1. Si4H9FNO3P (P212121, no. 19): ML-r2SCAN+rVV10 m_h 4.8 mₑ
2. PdCuK2F6 (I4/mmm, no. 139), fluorine-on-potassium antisite defect, at the defect's most favorable μ limit: ML-r2SCAN with HSE06 band edges (remark: further charges may be stable) defect formation energy at mid-gap 1.48 eV
3. a-Ge20Si21Se34Te25: an ML model of a learned potential mass density (ρ) 4.08 g cm⁻³
4. a-Si0.9Al0.1O1.95 gate dielectric on 1L MoSe2: ML-r2SCAN with hybrid band edges (remark: a learned potential made the glass; this method failed a lab check) electron barrier height 2.55 eV
5. LaOF (R-3m): ML-r2SCAN, quasi-harmonic to first order average linear CTE at 300 K (r2SCAN) 12.1 ppm/°C
6. Ti2BaK2Cs6O9 (P-1, no. 2): ML-HSE06, on the structure from r2SCAN high-frequency dielectric constant (HSE06) 2.93
7. In0.1875Al0.8125As0.5P0.5/InAlP (In content 56.25%) heterojunction grown on GaAs(001): ML-HSE06 with spin–orbit coupling (remark: this method failed a lab check) valence-band offset (first layer minus the second layer) 0.06 eV
8. Hg6NaRb3Se6S2 (I4/mcm, no. 140): ML-HSE06 with spin-orbit coupling where it matters, averaged at 300 K, over all directions average effective mass of holes with the HSE06 hybrid functional 1.37 mₑ